Approximate values from a learned model for real and hypothetical materials (not simulated directly):

Calculations on Ir1 Ni1 Sc1 Si3 [I4/mmm, no. 139] with ML-r2SCAN meta-GGA yield an interband contribution to ε_2 at 0.75 eV of 35.
Calculations on Al1 Ga2 La1 Zr1 [I-4m2, no. 119] with ML-r2SCAN meta-GGA yield an interband contribution to ε_2 at 0.75 eV of 36.